Sc2Ir2Ga3Si (No. 107)
functional: ML-r2SCAN meta-GGA
free-carrier plasma frequency: 3.71 eV